# Surrogate-model predictions (not simulated directly)

Compound; Symmetry; Functional; Static dielectric constant
orthorhombic Bi2Dy4S9; Pnma; ML-r²SCAN and r²SCAN+rVV10; 27